ML estimates for known or invented materials (not calculations):

triclinic YAg5Te4 (space group P-1)
functional: ML-r²SCAN
clamped-ion permittivity ε∞ computed with the r2SCAN functional: 11.4

PdIn4Bi3Sb (space group P-43m)
functional: ML-r²SCAN+rVV10
predicted band-gap energy: 0.00 eV

tetragonal ordered Ge0.25Si0.75 (space group I-42d), Si vacancy
functional: ML-r²SCAN with HSE06 band edges
remark: further charges may be stable
charge-state transition level (0/-1) referenced to the VBM: 0.61 eV

Fm-3m HfN(100) on Pm-3m BaSnO3(100)
functional: ML-r²SCAN+rVV10 with HSE06 band edges
remark: this method failed a lab check
electron Schottky barrier: -0.88 eV

amorphous SiO2/HfO2 with an oxide layer of 75% Pm and 25% Sc
functional: ML-r²SCAN
remark: a learned potential made the glass; this method failed a lab check; the HfO2 is largely crystalline
change in threshold voltage: -0.469 V

Mo2N/BP(001)
functional: ML-r²SCAN
interfacial energy σ: 1.20 J/m²

tetragonal SrTiN2 (space group P4/nmm), Eu substituting for Sr
functional: ML-DD-RSH-CAM
remark: further charges may be stable
charge-state transition level (0/-1) referenced to the VBM: 2.43 eV

a-GaGeSe (atomic ratio Ga:Ge:Se = 23:27:50)
functional: ML-r²SCAN with HSE06's shift
remark: a learned potential made the glass; this method failed a lab check
predicted Tauc optical gap: 1.04 eV

amorphous ZnO on top of SiGe
functional: ML-r²SCAN with hybrid band edges
remark: a learned potential made the glass; this method failed a lab check
CBO (ZnO relative to SiGe): -0.59 eV

K3V5O14 (space group P31m)
functional: ML-r²SCANh
formation energy: -2.55 eV per atom

rhombohedral Tl2Zn3ScF12 (space group R-3m)
functional: ML-r²SCAN
plasma frequency: 1.07 eV

DySnSbO6 (space group P312)
functional: ML-HSE06
ε_inf: 3.56